Estimates for ideal, clean interfaces

Crystal & Theory & Remark & Interfacial work of separation [J/m^2] \\
\hline
CaAl$_4$O$_7$ (100) (C2/c)/Li$_2$S (111) (Fm-3m) & surrogate r²SCAN+rVV10 & - & 0.88 \\
TaRu (101) (P4/mmm)/Zr (10-10) (P6$_3$/mmc) & surrogate r²SCAN+rVV10 & - & 4.13 \\
BaZrO$_3$ (110) (Pm-3m)/ZnTiO$_3$ (10-14) (R-3) & surrogate r²SCAN+rVV10 & - & 1.41 \\
TiB (001) (Pnma)/K$_2$MgH$_4$ (001) (I4/mmm) & surrogate r²SCAN+rVV10 & this method failed a lab check: work of separation & 1.05 \\
Pd (100) (Fm-3m)/KCuO$_2$ (010) (Cmcm) & surrogate r²SCAN+rVV10 & this method failed a lab check: work of separation & 0.35 \\
V$_3$Sb (100) (Pm-3n)/Rb$_2$PbCl$_6$ (110) (Fm-3m) & surrogate r²SCAN+rVV10 & this method failed a lab check: work of separation & 1.84 \\
LiZnP (110) (F-43m)/Ca$_3$SnO (110) (Pm-3m) & surrogate r²SCAN+rVV10 & - & 0.95 \\
I41/amd ScVO4(110) on I41/amd TbPO4(110) & surrogate r²SCAN+rVV10 & - & 1.54 \\
Zn (0001) in contact with IrO$_2$ (100) & surrogate r²SCAN+rVV10 & this method has passed no lab check, and failed one on pairs that react & 2.51 \\
Ca(001) on TiSi(210) (FeB structure) & surrogate r²SCAN+rVV10 & this method has passed no lab check, and failed one on pairs that react & 1.78 \\
Pm-3m RuAl(100) on P63/mmc Ru(10-10) & surrogate r²SCAN+rVV10 & - & 5.49 \\
YRh$_2$ (111) (Fd-3m)/GeO$_2$ (101) (P4$_2$/mnm) & surrogate r²SCAN+rVV10 & this method failed a lab check: work of separation & 3.22 \\
Rh$_2$P (100) (Fm-3m)/RuSb$_2$ (010) (Pnnm) & surrogate r²SCAN+rVV10 & this method failed a lab check: work of separation & 3 \\
R-3m Bi2GeTe4(0001) on R-3m NaLuS2(0001) & surrogate r²SCAN+rVV10 & - & 0.33 \\
Sm (0001) (P6$_3$/mmc)/NdCd (111) (Pm-3m) & surrogate r²SCAN+rVV10 & - & 1.99 \\
C2/m BaBiO3(10-1) on P-62m SrAs(10-10) & surrogate r²SCAN+rVV10 & - & 1.95 \\
TiSi$_2$ (010) (Fddd)/KO (111) (Cmce) & surrogate r²SCAN+rVV10 & this method failed a lab check: work of separation & 0.93 \\
Cmce Ga(111) on Pm-3m LiTl(110) & surrogate r²SCAN+rVV10 & - & 1.32 \\
P63/mmc Hf3Al3C5(0001) on R-3 ScCl3(0001) & surrogate r²SCAN+rVV10 & this method failed a lab check: work of separation & 0.74 \\
Co$_2$FeAl (110) (Fm-3m)/CoGe$_2$ (110) (Cmce) & surrogate r²SCAN+rVV10 & - & 3.4 \\
P4/mmm BaNb4O6(001) on Fm-3m CrN(100) & surrogate r²SCAN+rVV10 & this method failed a lab check: work of separation & 2.72 \\
YMg (110) (Pm-3m)/TiW (110) (Fd-3m) [bcc (110)] & surrogate r²SCAN+rVV10 & - & 2.71 \\
Ru$_4$Si$_3$ (001) (Pnma)/LaBO$_3$ (100) (Pnma) & surrogate r²SCAN+rVV10 & this method failed a lab check: work of separation & 1.31 \\
Pm-3m HoMg(100) on I4/mcm Fe2B(001) & surrogate r²SCAN+rVV10 & - & 3.98 \\